Neural-network predictions for materials that may not exist (not calculations):

Formula, Functional, Remark, Static relative permittivity
melt-quenched amorphous SiO₂-ZrO₂-Al₂O₃ (molar ratio 63.8:29.8:6.4), ML-DFT (r2SCAN), a learned potential made the glass, 7.3
melt-quenched amorphous Si₀.₄₁Al₀.₃₇Hf₀.₂₂O₁.₂₃N₀.₃₉, ML-DFT (r2SCAN), a learned potential made the glass, 10
amorphous Ag18Ge19Te47S16, ML-DFT (r2SCAN), a learned potential made the glass, 26
melt-quenched amorphous Y₂O₃-ZrO₂-HfO₂ (molar ratio 30.7:44.4:24.8), ML-DFT (r2SCAN), a learned potential made the glass, 21
melt-quenched amorphous Sb₄₇Se₃₆Te₁₂S₅, ML-DFT (r2SCAN), a learned potential made the glass, 35
melt-quenched amorphous Si₀.₈₂Ti₀.₁Zr₀.₀₈O₁.₁₅N₀.₅₇, ML-DFT (r2SCAN), a learned potential made the glass, 7.4
melt-quenched amorphous Se₅₆P₂₂Zr₁₁S₁₁, ML-DFT (r2SCAN), a learned potential made the glass, 12
melt-quenched amorphous S₅₄In₃₅Ga₁₁, ML-DFT (r2SCAN), a learned potential made the glass, 16
amorphous Al47Ge39Cu14 oxide, ML-DFT (r2SCAN), a learned potential made the glass, 9
"melt-quenched amorphous In₂O₃-SnO₂-ZnO (39.7 mol% SnO₂ and 13.2 mol% ZnO, balance In₂O₃)", ML-DFT (r2SCAN), a learned potential made the glass, 16
amorphous Si95B5 oxynitride with 53% N, ML-DFT (r2SCAN), a learned potential made the glass, 6.2
melt-quenched amorphous GeO₂-WO₃-B₂O₃ (molar ratio 58.1:30.2:11.7), ML-DFT (r2SCAN), a learned potential made the glass, 6.3
melt-quenched amorphous Si₀.₇₂Sc₀.₁₇Ca₀.₁₁O₁.₀₆N₀.₅, ML-DFT (r2SCAN), a learned potential made the glass, 9
amorphous Si88La12 oxynitride with 77% N, ML-DFT (r2SCAN), a learned potential made the glass, 10
melt-quenched amorphous Na₄₇H₃₀N₂₃ (mass density 1.898 g cm⁻³), ML-DFT (r2SCAN), a learned potential made the glass, 9
melt-quenched amorphous B₂O₃-Nb₂O₅ (molar ratio 79:21), ML-DFT (r2SCAN), a learned potential made the glass, 6.4